Calculated results with some random noise added

Q: What does approximate hybrid DFT (HSE06) give for Al incorporated on the Ti sublattice in rutile titanium dioxide (remark: sensitive to the host's soft mode)?
A: The (+/0) defect level below the bottom of the conduction band is 2.94 eV.

Task: estimate the approximate hybrid DFT (HSE06) result for Ga on In's site next to Hf on In's site in bixbyite In2O3 (Ia-3).
Answer: pair binding energy for Fermi level at the host's own trapped hole's level (positive means attraction) 0.06 eV

Task: estimate the approximate hybrid DFT (HSE06) result for Sb at a substitutional site complexed with C at an interstitial site in diamond cubic silicon (Fd-3m).
Answer: (0/−) defect level above the top of the valence band 1.04 eV

Task: estimate the approximate hybrid DFT (HSE06) result for Hf incorporated on the In sublattice complexed with a Ga vacancy in IGZO (InGaZnO4) (P2/m) (an ordered alloy) (remark: Hf_In–v_Ga(+3) can rearrange into a lower defect; the host may rearrange around Hf_In–v_Ga(+3); Hf_In–v_Ga can rearrange into a lower defect; the host may rearrange around v_Ga(0); v_Ga can rearrange into a lower defect).
Answer: pair binding energy for (Hf_In-V_Ga)^••• formed from Hf_In^• + V_Ga^× + 2 h⁺ (positive means attraction) 0.89 eV

Q: What does approximate hybrid DFT (HSE06) give for Sc incorporated on the Mg sublattice complexed with an O vacancy in rock-salt magnesium oxide?
A: The (3+/2+) defect level above the top of the valence band is 2.13 eV.

Task: estimate the approximate hybrid DFT (HSE06) result for As on the B site complexed with As on the B site in cubic boron arsenide (F-43m).
Answer: pair binding energy for (As_B-As_B)^• formed from As_B^× + As_B^• (positive means attraction) 0.2 eV

Q: What does approximate hybrid DFT (HSE06) give for Cl on O's site next to Si on Al's site in alpha-Al2O3 (R-3c)?
A: The (0/−) defect level above the top of the valence band is 7.15 eV.

Task: estimate the approximate hybrid DFT (HSE06) result for P at a substitutional site complexed with F at an interstitial site in diamond-cubic germanium (Fd-3m).
Answer: pair binding energy for Fermi energy at mid-gap (positive means attraction) 0.58 eV